formula	symmetry	system	theory	remark	result
WIn6O12	R-3	substitutional Co impurity at the In site (CoIn)	ML-HSE06	further charges may be stable	(+/0) defect level above the top of the valence band 0.82 eV
CaBi2O4	C2/m	interstitial H	ML-r2SCAN with HSE06 band edges	further charges may be stable	(+/0) defect level above the top of the valence band 2.91 eV
TcFe2Sc3 (10-12)	P-3m1	-	ML-r2SCAN+rVV10	-	electron work function 3.55 eV
Ru-doped Rh at 600 K	-	-	ML-r2SCAN	-	segregation free energy at grain boundaries (ΔF_seg) -0.10 eV
Ga6HfSc5	P-62m	-	ML-r2SCAN	-	K_0 89 GPa
Zr2Sb2O7 (010)	C2/c	-	ML-r2SCAN+rVV10	-	ionization potential (IP) 5.83 eV
BaSc/ZrO2	-	-	ML-r2SCAN	a learned potential made the glass; this method failed a lab check	effective work function 3.53 eV
GaAs0.8125Sb0.1875/MgSe, coherently strained to (001)-oriented AlAs0.4375Sb0.5625	-	-	ML-HSE06 + SOC	this method failed a lab check	VBO (first layer − the second layer) 2.13 eV
K2NaInP2	Ibam	-	ML-r2SCAN and r2SCAN+rVV10	-	optical dielectric constant 5.96
Al2Cu3Pt4	P-3m1	-	ML-r2SCAN	-	room-temperature resistivity 6.0 micro-ohm cm
Ge0.96875Sn0.03125/Si0.8125Ge0.1875, coherently strained to (001)-oriented Si0.25Ge0.75	-	-	ML-HSE06 + SOC	this method failed a lab check	VBO (first layer − the second layer) 0.64 eV
amorphous Al52Ti32Sr11In5 oxide	-	-	ML-r2SCAN	a learned potential made the glass	low-frequency dielectric constant 13.7